Estimates for ideal, clean interfaces

With estimated r2SCAN+rVV10, we obtain for LaSeF(0001) with a V2AlC(0001) overlayer (remark: this method failed a lab check: work of separation) a work of separation of 1.27 J/m2.